Estimates, from a fitted model

ML-estimated band gap [eV]
Sn0.22Ca0.78Se = 1.88
LaCdClO2 = 3.90
FeCl0.98Br0.02O = 2.43
RbSbP2S6 = 2.85
Na2SrSiS4 = 4.33
Ce2Ir2O7 = 0.35
P2Te6Y = 0.89
GeOS [P4/nmm] = 3.88
PdP1.94As0.06 = 0.57
B0.4In0.6P = 1.58
CsLi0.03Hg0.97SbO3 = 2.90
K3Ta2As0.92Sb0.08S11 [Cc] = 2.19
Ge2Te3 = 1.02
Lu4O4Se3 [Amm2] = 1.83
PbGdCuO3 = 2.29
Ag3MoBrO4 = 2.76
SrMgAs2O7 = 5.18
Te2P1.98V0.02O9 = 3.35
Ge0.76Sn0.24Bi2Te4 = 0.20
O8SbSe2V [P2_1/c] = 2.60
Ga2O6PrY = 4.63
BiH3 = 2.29
K9LiMgSb4 = 1.14
Cu5Fe3O13P2 = 2.16
O6Rb2TiW = 3.07
CsPbBr0.21Cl2.79 [Pnma] = 2.88
P2Se6Si2 = 2.03
In0.58Sb1.42Se3 = 1.07
Li1.3K0.06Ni0.79N = 0.98
BaScAgSe3 = 1.75
B3O10Sr4Y = 6.01
LaPO3.6S0.4 = 5.74